ML-DFT-r2SCAN gives a-Ta₀.₃₈Co₀.₃₇Si₀.₂₅ (remark: a learned potential made the glass) a volumetric mass density of 11.84 g/cm³. ML-r2SCAN+rVV10 gives melt-quenched amorphous As₀.₁Sb₀.₃₉Te₀.₃₁Se₀.₂ (remark: a learned potential made the glass) a volumetric mass density of 5.62 g/cm³. ML-DFT-r2SCAN gives melt-quenched amorphous Ni₀.₃₅Hf₀.₁₇B₀.₄₈ (remark: a learned potential made the glass) a volumetric mass density of 9.35 g/cm³. ML-r2SCAN+rVV10 predicts that melt-quenched amorphous Si₀.₇₈Sr₀.₂₂O₁.₇₈ (remark: a learned potential made the glass) has a volumetric mass density of 2.82 g/cm³. ML-r2SCAN+rVV10 gives amorphous Y46As13Se41 (remark: a learned potential made the glass) a volumetric mass density of 5.16 g/cm³. ML-r2SCAN+rVV10 predicts that amorphous Cu85B10Si5 oxide (remark: a learned potential made the glass) has a volumetric mass density of 5.11 g/cm³. ML-r2SCAN+rVV10 predicts that melt-quenched amorphous Zr₀.₆₁Sc₀.₂₂Al₀.₁₇O₁.₈₀₅ (remark: a learned potential made the glass) has a volumetric mass density of 4.86 g/cm³. ML-r2SCAN+rVV10 predicts that amorphous Sb17Hf17As12Te54 (remark: a learned potential made the glass) has a volumetric mass density of 6.50 g/cm³.